Task: estimate the ML-r²SCAN result for rhombohedral Ba$_{2}$LuVO$_{6}$ [R$\bar{3}$].
Answer: effective mass of a hole (m*$_{h}$) 2.5 m_0

Q: What does ML-r²SCAN give for monoclinic SnPtPaO$_{6}$ [C2/c]?
A: The effective mass of a hole (m*$_{h}$) is 3 m_0.

Q: What does ML-r²SCAN, averaged at 300 K, over all directions give for tetragonal ordered Zn$_{0.75}$Mg$_{0.25}$O [I$\bar{4}$2m]?
A: The average hole effective mass is 1.9 m_0.

Q: What does ML-r²SCAN+rVV10 give for tetragonal C$_{28}$H$_{28}$N$_{2}$O$_{8}$ [P4$_{2}$/mmc]?
A: The effective mass of a hole (m*$_{h}$) is 8 m_0.

Task: estimate the ML-r²SCAN result for InPdF6 [Fm-3m].
Answer: effective mass of a hole (m*$_{h}$) 0.9 m_0

Task: estimate the ML-r²SCAN+rVV10 result for monoclinic W$_{3}$Te$_{3}$Se$_{2}$S [Cm].
Answer: effective mass of a hole (m*$_{h}$) 0.8 m_0

Task: estimate the ML-r²SCAN result for Ba3La3BiTe6Se6 [Cmce].
Answer: effective mass of a hole (m*$_{h}$) 0.5 m_0

Task: estimate the ML-r²SCAN result for Gd2(CN2)3 [R-3c].
Answer: effective mass of a hole (m*$_{h}$) 3.0 m_0

Task: estimate the ML-r²SCAN+rVV10 result for tetragonal Rb$_{4}$InBr$_{5}$ [I4].
Answer: effective mass of a hole (m*$_{h}$) 1.6 m_0

Q: What does ML-r²SCAN+rVV10 give for rhombohedral Cd(OH)Cl (cadmium hydroxychloride) [R3m]?
A: The effective mass of a hole (m*$_{h}$) is 1.9 m_0.

Task: estimate the ML-r²SCAN+rVV10 result for orthorhombic C$_{3}$H$_{8}$N$_{2}$O$_{6}$Zn [P2$_{1}$2$_{1}$2$_{1}$].
Answer: effective mass of a hole (m*$_{h}$) 7 m_0

Task: estimate the ML-r²SCAN result for Ca16Sc7Al8InO40 [P21/c].
Answer: effective mass of a hole (m*$_{h}$) 3 m_0